Surrogate-model predictions

Q: What does ML-estimated HSE06 give for the Cl_O-I_O pair in α-Al2O3?
A: The binding energy (positive if they attract) (Cl_O(-1) + I_O(-1) → Cl_O–I_O(-2)) is 0.79 eV.

Task: estimate the ML-r2SCAN result for migration of interstitial zirconium in GaN (P63mc) (wurtzite, charge +2).
Answer: migration barrier 1.8 eV

Task: estimate the surrogate HSE06 result for the nearest-neighbour configuration of Te at a site normally held by O and a single H interstitial in monoclinic HfO2 (remark: shallow levels aren't counted).
Answer: +1/-1 ionization level above the VBM 4.03 eV

Task: estimate the surrogate HSE06 result for a single Te atom replacing O next to a single As atom replacing O in Hf0.5Zr0.5O2 in hafnia's polar orthorhombic form, with Hf and Zr in alternate (001) planes.
Answer: complex binding energy with E_F at the host's own trapped hole's level -4.64 eV

Task: estimate the surrogate HSE06 result for a single Sb atom replacing Ge adjacent to the Li_i defect in diamond-cubic Ge (Fd-3m).
Answer: pair binding energy at total charge 0 -0.08 eV

Task: estimate the ML-estimated HSE06 result for the first-neighbour pair formed by Ta at a site normally held by Zn and the Nb_Ga substitutional defect in crystalline InGaZnO4, with Ga and Zn ordered in rows.
Answer: fixed-charge binding energy (q = +3) -0.39 eV

Task: estimate the ML-predicted r2SCAN result for I substituting Se and migrating via a Se vacancy with charge +1 in zinc-blende ZnSe.
Answer: migration barrier 2.38 eV

Task: estimate the surrogate HSE06 result for a complex of Li in place of one Si atom and Y in place of one Si atom in beta-Si3N4 (P63/m).
Answer: binding energy (positive if they attract) (Li_Si(+1) + Y_Si(0) → Li_Si–Y_Si(+1)) 1.94 eV

Task: estimate the ML-estimated HSE06 result for a nearest-neighbor pair of Sb on the In site and Be at an In site in bixbyite In2O3 (Ia-3).
Answer: binding energy with the Fermi level at the host's own trapped hole's level -0.83 eV

Q: What does surrogate HSE06 give for Ca on Ti's site next to Ge on Ti's site in antiferrodistortive SrTiO3?
A: The binding energy of the complex formed via Ca_Ti(0) + Ge_Ti(0) → Ca_Ti–Ge_Ti(0) is 0.17 eV.

Q: What does ML-estimated r2SCAN give for the interstitial Mo atom in the +6 charge state in anatase TiO2?
A: The long-range migration barrier is 2.24 eV.

Task: estimate the surrogate r2SCAN result for the Ag_Ti–V_Ti complex in rock-salt TiC.
Answer: migration barrier 4.96 eV

Task: estimate the ML-HSE06 result for Sn on interstitial sites carrying total charge +4 in YOF (rhombohedral).
Answer: migration enthalpy 2.64 eV

Q: What does surrogate r2SCAN give for interstitial Be diffusion in BN (F-43m) (zinc-blende, charge +2)?
A: The migration barrier is 1.54 eV.

Q: What does estimated HSE06 give for interstitial C in the first coordination shell of interstitial Li in Si2N2O (Cmc21)?
A: The binding energy for E_F pinned at mid-gap is 0.93 eV.

Task: estimate the estimated HSE06 result for the Mg-on-Zn substitution with a single C interstitial as its nearest neighbour in wurtzite ZnO (P63mc).
Answer: binding energy with pair and constituents neutral 0.11 eV